# Learned estimates of DFT results for known or invented materials (not calculations)

- Ba9Sr3Zn8As4Se14 (space group P-1): ML-HSE06 with spin-orbit coupling where it matters, over all directions conduction-band effective mass 0.42 m₀
- NiAl2Se3S (space group #1): ML-r²SCAN conduction-band effective mass 4.5 m₀
- K4FeTe3 (space group P42/m): ML-r²SCAN+rVV10 conduction-band effective mass 10.6 m₀
- Li2Y2FeS5 (space group #11): ML-r²SCAN conduction-band effective mass 5.0 m₀
- Mg(BF4)2 (space group C2/m): ML-r²SCAN+rVV10 conduction-band effective mass 0.70 m₀
- La(SH)2I (space group I41/a): ML-r²SCAN+rVV10 conduction-band effective mass 2.48 m₀
- C24H28LiN8TiS4 (space group #82): ML-r²SCAN+rVV10 conduction-band effective mass 12.1 m₀
- K7MgNpTl2S8 (space group P-1): ML-r²SCAN+rVV10 conduction-band effective mass 10.7 m₀
- Ca2Ag2USe6 (space group #12): ML-r²SCAN+rVV10 conduction-band effective mass 16.7 m₀
- K2BaPu2In2MoO12 (space group #10): ML-r²SCAN+U conduction-band effective mass 5.7 m₀
- C7H8CuIAs2Se (space group #2): ML-r²SCAN+rVV10 conduction-band effective mass 2.61 m₀
- HoAg(C2O4)(SO4)·2H2O (space group #14): ML-r²SCAN+rVV10 conduction-band effective mass 6.8 m₀